Formula	Symmetry	System	Functional	Remark	Result
a-ZrO2 covered by Ti3Rh	-	-	ML-r2SCAN	a learned potential made the glass	unrelaxed work of separation 4.2 J/m²
MgS1−xSex (x = 0.125)/Al0.125Ga0.875As0.625P0.375 heterostructure (substrate: Ge(110))	-	-	ML-HSE06+SOC	this method failed a lab check	electron barrier from the first layer into the second -0.3 eV
tetragonal LaSrGe3	I-42d, No. 122	-	ML-r2SCAN	-	predicted band gap 0.0 eV
monoclinic SnGa	C2/c, No. 15	-	ML-r²SCAN+rVV10	-	energy of formation 0.1 eV per atom
monoclinic Y2Ge2O7	C2/m, No. 12	-	ML-r2SCAN	-	static permittivity 10
ZnGa2Se4	I-4	Se vacancy	ML-HSE06	further charges may be stable	transition level above valence band (0/-1) 2.1 eV
a-Al-Zr-Hf-Y-O-N (cation ratio Al:Zr:Hf:Y = 59:26:10:5, N/(N+O) = 0.13)	-	-	ML-r²SCAN with HSE06's shift	a learned potential made the glass; this method failed a lab check	predicted Tauc gap 4.4 eV
amorphous Ti–Co–C alloy (71 at.% Ti, 23 at.% Co and 6 at.% C, density 2.103 g/cm³)	-	-	ML-r²SCAN+rVV10	a learned potential made the glass	formation energy -0.1 eV/atom